Estimates, from a fitted model

Columns: ML-estimated volume resistivity [μΩ cm]; ML-estimated Debye temperature [kelvins]; ML-estimated incompressibility [GPa]; ML-estimated highest Γ-point phonon frequency [cm⁻¹]
CsRu2P2: 92, 260, 52, 459
AsMo: 39.7, 440, 180, 298
Yb4Rh3: 44.6, 180, 90, 193
Zr5NiSn3: 132, 330, 120, 257
BaNi2SbAs2: 68, 240, 65, 246
AlCr: 40.2, 540, 120, 336
NdAl1.55Si0.45: 65, 380, 77, 395
Ce17B6Ni2Ge10: 247, 250, 73, 471
Ca2Mg3Cu9As7: 88, 270, 77, 276
Ti2MnC: 80, 540, 160, 621
Pt10SnP3: 85, 210, 210, 382
NaNi2Ge: 30.4, 290, 80, 300
Ta3Rh4Ag13: 25.3, 260, 150, 226
LiTbSi: 105, 390, 64, 364
ScIn: 27.2, 260, 67, 201
Sc2Si2W: 88, 440, 140, 432
La3Ge13Rh4: 64, 300, 110, 269
CsCo5: 61, 240, 70, 293
AlNiGePt: 54, 270, 170, 331
Mn2.499Fe0.441B: 154, 560, 170, 589
Eu5ZnPb3 (P63/mcm): 232, 160, 34, 143
DyB2Rh2C: 59, 360, 200, 1104
Mo8H6Se1.95O0.05: 58, 390, 170, 1220
Ba0.9Sr0.1Ni1.86P2: 51, 310, 75, 346
Mn4.95Ru0.05Si3: 195, 530, 140, 445
Pr2Co3Te5: 258, 220, 59, 217
Lu0.75Nd0.25GeAu (P63mc, #186): 101, 250, 100, 202
EuMn4Sn8: 128, 250, 60, 211
Tb3Ni29Si4B10: 65, 430, 200, 627
Pt7Se8: 35.8, 200, 80, 247
NdP2Ru2: 86, 360, 110, 403
LuCo2Ge2: 30.8, 350, 140, 319